These notes report only estimates from a machine-learned model of what the named methods would give, not calculations or measurements. Some random noise has been added.

The entry for substitutional Te on the Ge site at the HfGe (FeB type)/Ge(110) interface (remark: an idealized interface) records the ML-DFT-r2SCAN segregation energy per dopant atom as about -2.05 eV.
ML-DFT-HSE06 E_b (energy released on pairing) for neutral defects for As on N's site next to Cd on Ga's site in wurtzite GaN (P63mc): 0.81 eV.
The short answer is that the ML-DFT-r2SCAN segregation energy (energy change on moving the dopant from inside the semiconductor to its most stable interface site) for Na at an interstitial site placed at the Nb$_3$Ga-on-Si(111) interface (remark: an idealized interface) is -1.7 eV.
Density functional theory with ML-r²SCAN+rVV10 puts the interfacial work of separation (both surfaces relaxed, impurity retained by the one that binds it more strongly) for the Au(111)/TiSi(001) (FeB type) junction incorporating 10.6 atoms/nm² of C (remark: this method has passed no lab check, and failed one on pairs that react) at 0.95 J m⁻².
Method: ML-DFT-HSE06; property: binding energy of the complex for neutral pair from neutral constituents (> 0 is attractive); structure: a defect pair of a N substitutional on Ge and a Co substitutional on Si (N_{Ge}–Co_{Si}) in zinc-blende Si0.5Ge0.5 (F-43m, cubic, compositionally ordered alloy); value: 2.00 eV.
For the best-site segregation energy of Sc at an interstitial site at the interface between PdGa and Si(001) (remark: an idealized interface), ML-DFT-r2SCAN yields -2.66 eV.
ML-r²SCAN+rVV10 puts the relaxed interfacial work of separation for RuAl(110) on TaB(111) (CrB type) with 13.8 atoms/nm² of Zr where the two meet (remark: this method has passed no lab check, and failed one on pairs that react) at 3.8 J m⁻².
The ML-DFT-HSE06 data give the incremental interstitial binding energy for interstitial Pd added to a vacant site bordered by three Te in substitutional positions in diamond-cubic Ge (No. 227) (remark: all defects neutral) as 1.51 eV.
According to ML-DFT-HSE06, the pairing energy (neutral defects, energy cost of separating the pair) for a carbon-for-silicon substitution adjacent to an interstitial nitrogen atom in zinc-blende Si0.5Ge0.5 (ordered alloy structure) equals 0.7 eV.
Entry for the N-on-Si substitution at the boundary between Si(111) and a film of Ta$_5$Si$_3$ (remark: an idealized interface): ML-DFT-r2SCAN segregation energy per atom (most stable interface position minus a position inside the semiconductor) = about -2.6 eV.
Applied to the S_Ge substitutional defect at the interface of Ca$_2$In (relaxed from COD 7222694) on Ge(110) (remark: an idealized interface), ML-DFT-r2SCAN gives the segregation energy per dopant atom as -3.7 eV.
For the Re_Si–Liᵢ complex in Si, the ML-DFT-HSE06 binding energy (positive if they attract) (between neutral defects) is about 1.28 eV.
ML-DFT-HSE06 | S substituting for Te complexed with Si substituting for Te in cadmium telluride | binding energy (neutral defects, positive = bound) | -0.2 eV
Turning to the Ni_i defect trapped by the vacancy-dopant cluster N4V in Si, the ML-DFT-HSE06 incremental binding energy (separate cluster and interstitial minus the combined complex, all neutral) amounts to 0.90 eV.
ML-DFT-HSE06 | Mg on B's site next to Si on B's site in cubic BAs (F-43m) | complex binding energy (energy cost of separating the pair) for neutral pair from neutral constituents | 1.9 eV
The ML-r²SCAN+rVV10 data give the separation energy per unit area (after relaxation, impurity kept on the side that minimizes the energy) for Na(110) on TaN-terminated TaN(0001) (ε-TaN structure) with 11.8 atoms of Ti per square nanometre between them (remark: this method has passed no lab check, and failed one on pairs that react) as 1.64 J m⁻².
System: interstitial Zn at the interface of Si(111) with an overlayer of Mo$_3$P (relaxed from COD 4333614) (remark: an idealized interface); functional: ML-DFT-r2SCAN; segregation energy: about -1.7 eV.
For a system consisting of an extra Ag atom between lattice sites at the buried interface of Ti$_2$AlN-covered Si(110) (remark: an idealized interface), the ML-DFT-r2SCAN segregation energy (final minus initial energy as the dopant leaves the semiconductor interior for the best interface site) is about -2.8 eV.
